Surrogate-model predictions

estimated r²SCAN+rVV10 gives a film of cubic LiZn(111) on hexagonal VP(10-10) a work of separation of 1.57 J/m2.
estimated r²SCAN+rVV10 predicts that a film of CrSi2-type TaGe2(0001) on trigonal CaI2(0001) (remark: this method failed a lab check: work of separation) has a work of separation of 0.31 J/m2.
estimated r²SCAN+rVV10 gives the SrO(001) (rock salt structure)/Fe(110) interface (remark: this method failed a lab check: a work of adhesion's change between two substrates) a work of separation of 1.15 J/m2.
estimated r²SCAN+rVV10 predicts that the MgB2(10−11) (aluminium diboride structure)/Zn(0001) interface (remark: this method has passed no lab check, and failed one on pairs that react) has a work of separation of 1.66 J/m2.
estimated r²SCAN+rVV10 gives a film of face-centered cubic Pd(111) on A15 W(100) a work of separation of 5.42 J/m2.
estimated r²SCAN+rVV10 gives a film of tetragonal GeO2(101) on cubic RbH(100) a work of separation of 0.63 J/m2.
estimated r²SCAN+rVV10 gives a film of NiAs-type RhTe(10-11) on hexagonal LaGa2(0001) a work of separation of 2.9 J/m2.
estimated r²SCAN+rVV10 gives Fd-3m SrPd2(100) on Fm-3m NbN(100) a work of separation of 1.78 J/m2.
estimated r²SCAN+rVV10 predicts that a film of orthorhombic WP2(010) on trigonal SiTe2(0001) has a work of separation of 0.33 J/m2.
estimated r²SCAN+rVV10 gives the ZrN(001) (rock salt structure)/Au(001) interface (remark: this method has passed no lab check, and failed one on pairs that react) a work of separation of 2.44 J/m2.
estimated r²SCAN+rVV10 predicts that Sb(0001) on Mo2N(101) (anti-anatase structure) (remark: this method has passed no lab check, and failed one on pairs that react) has a work of separation of 1.49 J/m2.
estimated r²SCAN+rVV10 gives a film of hexagonal Mg(0001) on hexagonal LiO(0001) (remark: this method failed a lab check: work of separation) a work of separation of 9.61 J/m2.
estimated r²SCAN+rVV10 gives a film of orthorhombic Mo2C(010) on α-B6O(0001) (remark: this method failed a lab check: work of separation) a work of separation of 4.57 J/m2.
estimated r²SCAN+rVV10 gives the WO2(111) (tugarinovite structure)/In(101) interface (remark: this method has passed no lab check, and failed one on pairs that react) a work of separation of 1 J/m2.
estimated r²SCAN+rVV10 gives R-3c Ni3C(10-14) on P213 FeSi(100) (remark: this method failed a lab check: work of separation) a work of separation of 4.19 J/m2.
estimated r²SCAN+rVV10 predicts that a film of monoclinic CoGe(001) on cubic ZnTe(110) (remark: this method failed a lab check: work of separation) has a work of separation of 1.42 J/m2.